P42/mnm GeO2(101) on R-3m AgScO2(0001); ML-r²SCAN+rVV10 with HSE06 band edges; valence-band offset (film minus the substrate): -3.01 eV